Approximate values: calculated results with some random noise added.

[approximate r2SCAN with HSE06 band edges] The ΦBp for the ReB2/Si(111) metal-semiconductor junction (remark: this method failed its lab check) is about 0.41 eV.
For the ΦBp of I4/mmm Pt2Si(101) on I4/mmm Sr4P2O(001) (remark: this method failed a lab check: a barrier's change between two metals on one substrate), approximate r2SCAN+rVV10 with HSE06 band edges yields about 1.69 eV.
Checked the approximate r2SCAN+rVV10 with HSE06 band edges ΦBp for Fd-3m NdPt2(110) on Fm-3m K2SnCl6(110) (remark: this method failed a lab check: a barrier's change between two metals on one substrate; 4f levels left out) and got about 3.79 eV.
For the BeCu/4H-SiC(0001) metal-semiconductor junction (remark: this method failed its lab check), the ΦBp at the approximate r2SCAN with HSE06 band edges level of theory is about 1.55 eV.
As for a crystalline Pt gate on amorphous HfO2, with 7 interfacial O atoms per nm² (remark: a learned potential made the glass; doubtful), the ΦBp with approximate r2SCAN with HSE06 band edges comes out at 0.8 eV.
Q: What is the approximate r2SCAN+rVV10 with HSE06 band edges ΦBp for the 1T-TaS2–ML MoS2 interface (remark: this method failed a lab check: a barrier's change between two contacts, against spectra)? A: 0.95 eV.
For the TiAl/α-Ga2O3(0001) metal-semiconductor junction (remark: this method failed its lab check), the ΦBp expected from approximate r2SCAN with HSE06 band edges is about 4.5 eV.
This section concerns P-3m1 PdTe2(0001) on P-3m1 HfS2(0001) (remark: this method failed a lab check: a barrier's change between two metals on one substrate), whose ΦBp in approximate r2SCAN+rVV10 with HSE06 band edges is about 1.69 eV.
At the approximate r2SCAN+rVV10 with HSE06 band edges level, the ΦBp for a CuAu(001) [P4/mmm] contact to AgInS2(110) [I-42d] (remark: this method failed a lab check: a barrier's change between two metals on one substrate) is about 1.96 eV.
For ScNi5 on BeTe(001) (remark: this method failed its lab check), the ΦBp expected from approximate r2SCAN with HSE06 band edges is about 0.23 eV.
Density functional theory with approximate r2SCAN+rVV10 with HSE06 band edges puts the ΦBp for a Ti3Al(10-10) [P63/mmc] contact to Ta2O5(100) [C2/c] (remark: this method failed a lab check: a barrier's change between two metals on one substrate) at about 3.92 eV.
For reference, the approximate r2SCAN with HSE06 band edges ΦBp for a crystalline YZrN2 gate on amorphous Al2O3, with 2 interfacial O atoms per nm² (remark: a learned potential made the glass; doubtful) is 4.5 eV.
With the approximate r2SCAN with HSE06 band edges functional, the ΦBp for ZrIr3 on InP(001) (remark: this method failed its lab check) works out to 0.88 eV.
Note on a RuB2(001) [Pmmn] contact to PdSe2(001) [Pbca] (remark: this method failed a lab check: a barrier's change between two metals on one substrate): ΦBp with approximate r2SCAN+rVV10 with HSE06 band edges is about 0.93 eV.
The ΦBp that approximate r2SCAN+rVV10 with HSE06 band edges assigns to Pm-3m LaPd3(110) on I4/mmm Ca2ZnN2(001) (remark: this method failed a lab check: a barrier's change between two metals on one substrate) is about 1.0 eV.
The ΦBp for an YPt2(100) [Fd-3m] contact to C(100) [Fd-3m] (remark: this method failed a lab check: a barrier's change between two metals on one substrate), according to approximate r2SCAN+rVV10 with HSE06 band edges, is 1.16 eV.
Density functional theory with approximate r2SCAN+rVV10 with HSE06 band edges puts the ΦBp for a MoSi2(110) [I4/mmm] contact to MgB7(001) [Imma] (remark: this method failed a lab check: a barrier's change between two metals on one substrate) at about 1.5 eV.
